# Surrogate-model predictions for possibly hypothetical materials

Crystal, Symmetry, Case, Method, Remark, Result
non-crystalline Ge0.5S0.33As0.17, -, -, ML-r2SCAN+D3, a learned potential made the glass, formation energy -0.1 eV/atom
LaInO3/SrxCa1−xZrO3 (x = 0.5) heterostructure on a (001) Ba0.5Pb0.5Hf0.75Sn0.25O3 substrate, -, -, an ML model of a dielectric-dependent hybrid + SOC, this method failed a lab check, barrier height for electrons going from the first layer to the second layer 0.5 eV
trigonal PtS2(0001)/monoclinic Y2GeO5(20-1), -, -, ML-r2SCAN+rVV10 with HSE06 band edges, -, barrier height for holes going from the film to the substrate 1.7 eV
Si1−xGex (x = 0.65625)/InxAl1−xAs (x = 0.5) heterostructure on a (001) Si0.25Ge0.75 substrate, -, -, ML-HSE06 + SOC, this method failed a lab check, barrier height for electrons going from the first layer to the second layer 0.1 eV
Ca2TiSnTeO9, "P-31c, no. 163", -, ML-r2SCAN and HSE06, -, ε_inf 3.6
RbLaF4, Pnma, -, ML-r2SCAN, -, m_h* 12 m_e
HfSn(BO3)2, "R-3, no. 148", -, ML-r2SCAN, -, "isotopically pure average lattice thermal conductivity at 300 K (r2SCAN, BTE) 2.7 W/(m·K)"
In in the Ir matrix (T = 450 K), -, -, ML-r2SCAN, -, Gibbs energy of GB segregation -0.8 eV
wurtz-stannite Cu2ZnSiS4(010)/tetragonal ZrO2(100), -, -, ML-r2SCAN+rVV10 with HSE06 band edges, -, barrier height for holes going from the film to the substrate 2.3 eV
Y3Cu2Ge6Au, "P2, no. 3", -, ML-r2SCAN, -, compression modulus 93 GPa
Bi(0001) coating on AlF3(10−10), -, -, ML-r2SCAN+rVV10 with HSE06 band edges, -, Schottky barrier height for electrons 2.1 eV
R-3m MgAl2Se4(0001) on C2/c Bi2Se3O10(110), -, -, ML-r2SCAN+rVV10 with HSE06 band edges, -, barrier height for holes going from the film to the substrate 2.6 eV
Ru, P63/mmc, dilute Al solute, ML-r2SCAN, -, enthalpy of dissolution of the solute from its elemental form -0.6 eV
"a-Al2O3–crystalline PtN interface, with 7 interfacial O atoms per nm²", -, -, ML-r2SCAN, a learned potential made the glass; this method failed a lab check, gate electrode EWF 6.1 eV
TiCoO6, C2, -, ML-r2SCAN+rVV10, -, m_h* 6 m_e
gallium vanadate (GaVO4), "Cmcm, no. 63", "(010) surface, from the bulk band edges", ML-r2SCAN, -, ionization potential 9.3 eV